Machine-learning estimates, not calculations

ML-estimated r2SCAN+rVV10 run on cubic SrMg (110) deposited on trigonal Zr₅Te₆ (101̄1) finished: work of separation W_sep = 1.09 J m⁻²
ML-estimated r2SCAN+rVV10 run on cubic BN (110) deposited on rhombohedral MgTiO₃ (101̄4) finished: work of separation W_sep = 1.88 J m⁻²
ML-estimated r2SCAN+rVV10 run on Pm-3m PrCd(100) on I-43d Y2C3(100) finished: work of separation W_sep = 2.11 J m⁻²
ML-estimated r2SCAN+rVV10 run on monoclinic MgWO₄ (010) deposited on tetragonal CoF₂ (100) finished: work of separation W_sep = 0.67 J m⁻²
ML-estimated r2SCAN+rVV10 run on cubic YRh₂ (111) deposited on hexagonal Mg (0001) finished: work of separation W_sep = 2.35 J m⁻²
ML-estimated r2SCAN+rVV10 run on W (110) [Im3̄m] deposited on cubic LuRh₂ (100) finished: work of separation W_sep = 4.72 J m⁻²
ML-estimated r2SCAN+rVV10 run on R-3m Sb2Te3(0001) on F-43m ZnTe(111)B finished: work of separation W_sep = 0.32 J m⁻²
ML-estimated r2SCAN+rVV10 run on cubic Nb₃Au (110) deposited on cubic KCl (110) (remark: this method failed a lab check: work of separation) finished: work of separation W_sep = 0.69 J m⁻²
ML-estimated r2SCAN+rVV10 run on Be (0001) bonded to lithium niobate-structured LiTaO₃ (112̄0) (remark: this method failed a lab check: a work of adhesion's change between two substrates) finished: work of separation W_sep = 1.28 J m⁻²
ML-estimated r2SCAN+rVV10 run on cubic ScAl₃ (110) deposited on tetragonal FePd (001) finished: work of separation W_sep = 3.89 J m⁻²
ML-estimated r2SCAN+rVV10 run on orthorhombic Pd₂B (101) deposited on hexagonal Hf₃Al₃C₅ (0001) finished: work of separation W_sep = 3.38 J m⁻²
ML-estimated r2SCAN+rVV10 run on Pm-3m LaAlO3(110) on R-3m Bi2Se3(0001) finished: work of separation W_sep = 0.32 J m⁻²
ML-estimated r2SCAN+rVV10 run on rhombohedral Mo₃Te₄ (101̄1) deposited on tetragonal NbP (001) finished: work of separation W_sep = 2.24 J m⁻²
ML-estimated r2SCAN+rVV10 run on orthorhombic TaNi₃ (100) deposited on cubic CdSe (111)A (remark: this method failed a lab check: work of separation) finished: work of separation W_sep = 1.57 J m⁻²
ML-estimated r2SCAN+rVV10 run on C2/m Sr2Ru3O10(100) on Fm-3m Au(111) finished: work of separation W_sep = 0.65 J m⁻²
ML-estimated r2SCAN+rVV10 run on cubic AlP (100) deposited on orthorhombic SrBi₂Ta₂O₉ (100) finished: work of separation W_sep = 2.9 J m⁻²
ML-estimated r2SCAN+rVV10 run on trigonal ZrS₂ (0001) deposited on tetragonal PtS (110) finished: work of separation W_sep = 0.61 J m⁻²
ML-estimated r2SCAN+rVV10 run on rhombohedral Zr₃O (0001) deposited on tetragonal Ba₂SnO₄ (001) (remark: this method failed a lab check: work of separation) finished: work of separation W_sep = 1.23 J m⁻²
ML-estimated r2SCAN+rVV10 run on tetragonal MoO₂ (101) deposited on hexagonal K₃P (101̄0) (remark: this method failed a lab check: work of separation) finished: work of separation W_sep = 1.04 J m⁻²
ML-estimated r2SCAN+rVV10 run on P63/mmc Pt2B(10-10) on I41/amd BaCu2O2(100) (remark: this method failed a lab check: work of separation) finished: work of separation W_sep = 1.82 J m⁻²
ML-estimated r2SCAN+rVV10 run on monoclinic Sr₂Ru₃O₁₀ (100) deposited on cubic Ta (100) finished: work of separation W_sep = 4.01 J m⁻²
ML-estimated r2SCAN+rVV10 run on tetragonal Cr₅B₃ (112) deposited on orthorhombic ThS₂ (001) (remark: this method failed a lab check: work of separation) finished: work of separation W_sep = 2.62 J m⁻²
ML-estimated r2SCAN+rVV10 run on hexagonal Ti₅Si₃ (101̄0) deposited on orthorhombic Sr₃SiO (010) (remark: this method failed a lab check: work of separation) finished: work of separation W_sep = 1.62 J m⁻²
ML-estimated r2SCAN+rVV10 run on cubic MgAu (110) deposited on cubic Cu₃NbSe₄ (110) (remark: this method failed a lab check: work of separation) finished: work of separation W_sep = 0.94 J m⁻²